Machine-learning estimates, not calculations

At the ML-estimated HSE06 level, Ag on Zr's site next to N on O's site in monoclinic ZrO2 (P21/c) (remark: shallow levels aren't counted) shows a ε(-2/-4) measured down from the conduction band edge of 2.4 eV.

According to estimated HSE06, one Ni atom in an interstitial position adjacent to a vacancy on the Ga sublattice in zinc-blende GaAs (F-43m) (remark: shallow levels aren't counted) has a -1/-2 thermodynamic level (from VBM) of 0.9 eV.

According to ML-estimated HSE06, a nearest-neighbor pair of a V_Ga vacancy and a Si_Ga substitution in wurtzite GaN has a charge-conserving binding energy for Si_Ga(+1) + v_Ga(0) → Si_Ga–v_Ga(+1) of 0.42 eV.

At the ML-HSE06 level, tantalum substituting for zinc paired with an indium vacancy in InGaZnO4 (P2/m) (an ordered alloy) shows a defect-pair binding energy for Ta_Zn(+3) + v_In(-3) → Ta_Zn–v_In(0) of 3.08 eV.